Machine-learning estimates

When the neutral sulfur vacancy (VS) in Nb5PS4 in P-6m2, No. 187 (S-rich limit) is calculated with ML-r²SCAN, the defect formation enthalpy ΔHf is 3.5 eV.
When Tl3Y2SbS6 in C2/m, No. 12 is calculated with ML-r2SCAN+rVV10, the effective mass of a hole (m*h) is 0.5 m0.
When La on Ba's site in Ba3Ti2O7 in Fmm2 (in the growth that favours it most) is calculated with ML-r2SCAN with HSE06 band edges (remark: further charges may be stable), the E_form (EF at midgap) is -1.8 eV.
We ran ML-r²SCAN on the a-SiO2/a-HfO2 interface with Al–Mg oxide interlayer (cation ratio 75:25) (remark: a learned potential made the glass; this method failed a lab check; the HfO2 is largely crystalline) and found that its threshold voltage shift ΔVth is 0.01 V.